Rough figures, taken from calculations and perturbed at random

Crystal	Symmetry	System	Functional	Remark	Result
TiO2	I41/amd	Pd interstitial in the +2 charge state, anatase	approximate HSE06	-	migration barrier (in all three dimensions) 1.96 eV
rhombohedral LaAlO3	-	Cl interstitial in the -1 charge state	approximate r2SCAN	The lowest form's or the saddle's largest moves, in the smaller cell and then in HSE06, add up to over 0.8 Å, so HSE06's value is less sure	migration enthalpy (in all three dimensions) 1.08 eV
In2O3	Ia-3	La(In) diffusing via V(In) in the -3 charge state, bixbyite	approximate HSE06	-	migration barrier (in all three dimensions) 2.13 eV
zinc-blende GaAs	-	O on As's site next to a vacancy of As	approximate HSE06	O_As–v_As(-2) can rearrange into a lower defect; the host may rearrange around O_As–v_As(-2); O_As–v_As can rearrange into a lower defect; the host may rearrange around O_As(-1); v_As can rearrange into a lower defect	Fermi-level-dependent binding energy at the conduction band's bottom 0.6 eV
cubic BN	-	S on interstitial sites with charge +2, unpaired electrons: 2	approximate r2SCAN	If the spin changes on the way, to 0 unpaired electrons, the barrier in r2SCAN could be as low as 4.10 eV; If the spin changes on the way, to 0 unpaired electrons, the barrier in HSE06 could be as low as 4.08 eV	diffusion barrier (in all three dimensions) 4.94 eV
θ-Al2O3	-	Ga_int^+3	approximate r2SCAN	-	kinetic barrier to long-range diffusion (along [0 1 0]) 0.67 eV
monoclinic HfO2	-	1NN complex of a single Si atom replacing Hf with C substituting for O	approximate HSE06	-	stabilization energy of the pair in C_O(+3) + Si_Hf(0) → C_O–Si_Hf(+3) 3.33 eV
germanium	-	S occupying one Ge site paired with the Al-on-Ge substitution at nearest-neighbour distance	approximate HSE06	-	neutral binding energy 1.56 eV
2H-MoS2	-	rhenium substituting for molybdenum next to selenium replacing a sulfur atom	approximate HSE06	the donor level of Re_Mo is probably too deep	complex binding energy, Re_Mo(+1) + Se_S(0) → Re_Mo–Se_S(+1) -0.32 eV
bulk 2H-WSe2	-	interstitially diffusing Mn, q = +2, unpaired electrons: 5	approximate HSE06	-	migration energy (within the (0 0 1) plane) 0.71 eV
A-La2O3	-	vacancy of La next to a vacancy of O	approximate HSE06	v_La–v_O(-5) may not be converged	complex binding energy for total charge -5 -0.87 eV
Hf0.5Zr0.5O2 in hafnia's polar orthorhombic form, with Hf and Zr in alternate (001) planes	-	single Y atom replacing Hf immediately neighbouring the Sc-on-Hf substitution	approximate HSE06	the host may rearrange around Sc_Hf–Y_Hf(+1)	charge transition level (+1/0) below the conduction band minimum 4.87 eV
periclase (MgO)	-	Sc on the Mg sublattice directly beside Sc at a site normally held by Mg	approximate HSE06	-	binding energy (positive if they attract) (between neutral defects) 0.89 eV
4H-SiC	-	B_Si-H_i complex	approximate HSE06	at or just beyond a band edge in HSE06	thermodynamic charge transition level (-1/-2) from the valence band 3.09 eV
bcc Mo	-	vacancy-assisted Ag on Mo sites (with V_Mo)	approximate r2SCAN	-	activation energy for migration (in all three dimensions) 1.33 eV
WC-type TaN	-	Si(Ta) diffusing via V(Ta)	approximate r2SCAN	-	migration barrier (within the (0 0 1) plane) 4.05 eV